Task: estimate the ML-r2SCAN with HSE06 band edges result for a Vac_{P} center in SiP [P-62c] (in the growth that favours it most) (remark: further charges may be stable).
Answer: formation energy (EF = Eg/2) 2.52 eV

Q: What does ML-r2SCAN give for a Vac_{Ag}^0 center in Al2AgY3 [P4/mmm] (Ag-rich)?
A: The ΔEf is 1.07 eV.

Q: What does ML-HSE06 give for Sn2GeO6 [P4_2/mnm]?
A: The predicted energy gap is 2.96 eV.

Q: What does ML-r2SCAN give for CuCo4Nb3Ti2Sb5 [C2]?
A: The shear modulus of elasticity is 74 GPa.

Q: What does ML-PBEsol give for Ca2Ni2Rh [Immm]?
A: The ρ(300 K) is 13.2 μΩ-cm.

Q: What does ML-r2SCAN give for dittmarite-type KMgPO4·H2O?
A: The ε∞ (r2SCAN) is 2.40.

Q: What does ML-r2SCAN+rVV10 with HSE06 band edges give for P42/mnm RuO2(110) on R-3m TlBiS2(0001) (remark: this method failed a lab check)?
A: The electron barrier height is 0.28 eV.

Q: What does ML-r2SCAN+rVV10 with HSE06 band edges give for monolayer phosphorene/Ni(100) (remark: this method failed a lab check)?
A: The electron barrier height is 0.52 eV.

Q: What does ML-HSE06 on a learned potential's paths give for tantalum diffusion via vacancies in Nb2TaRbO8 [P2/c] (ion charge: 2, path: the easiest)?
A: The migration barrier is 2.48 eV.

Task: estimate the ML-r2SCAN+rVV10 result for amorphous La58Y42 oxide (remark: a learned potential made the glass).
Answer: density 5.75 g/cc

Q: What does ML-r2SCAN give for the (1-11) ordered ZrGe0.125Si0.875 surface [P-1]?
A: The WF is 4.05 eV.

Q: What does ML-r2SCAN+rVV10 give for Ba(110) on VN(001) (rock salt structure) (remark: this method failed a lab check)?
A: The work of separation W_sep is 1.25 J m-2.

Q: What does ML-r2SCAN give for In5TaCs4P8 [Imm2]?
A: The heat of formation is -0.51 eV/atom.

Q: What does ML-r2SCAN+rVV10 give for DyS [I4/m]?
A: The heat of formation is -2.30 eV/atom.

Q: What does ML-r2SCAN give for GeS2 [I2_12_12_1]?
A: The me* is 0.79 m0.

Task: estimate the ML-r2SCAN+rVV10 result for the Pd(111)–ZnWO4(010) interface (remark: this method failed a lab check).
Answer: work of separation W_sep 0.99 J m-2

Q: What does ML-r2SCAN give for the Al host with Pt solute at T = 800 K?
A: The free energy of grain boundary segregation is -0.56 eV.

Task: estimate the ML-r2SCAN result for HfY4P5 [I4/mmm].
Answer: plasma frequency ωp 3.37 eV

Q: What does ML-DD-RSH-CAM give for a Sn_{Bi} center in BiHSe2O6 [Cc] (remark: further charges may be stable)?
A: The charge-state transition level (+/0) referenced to the VBM is 2.95 eV.

Q: What does ML-HSE06 + SOC give for Si0.875Ge0.125/Si0.6875Ge0.3125 on Si0.25Ge0.75(001) (remark: this method failed a lab check)?
A: The conduction band offset of Si0.6875Ge0.3125 with respect to Si0.875Ge0.125 is 0.17 eV.

Task: estimate the ML-r2SCAN result for Rh2Ti [P6_222].
Answer: orientation-averaged linear expansion coefficient α(300 K) 8.9 ×10⁻⁶ K⁻¹

Task: estimate the ML-r2SCAN+rVV10 with HSE06 band edges result for N on Te's site in Cu2SiTe3 [Cc] (remark: further charges may be stable).
Answer: charge-state transition level (0/−) referenced to the VBM 0.00 eV

Q: What does ML-HSE06 give for the (100) AlLaO3 surface [C2/c] (from the bulk band edges)?
A: The E_vac − E_VBM is 6.55 eV.

Task: estimate the ML-r2SCAN+rVV10 with HSE06 band edges result for a Vac_{S} center in CuCsTeS3 [P2_13] (remark: further charges may be stable).
Answer: charge-state transition level (+/0) referenced to the VBM 0.63 eV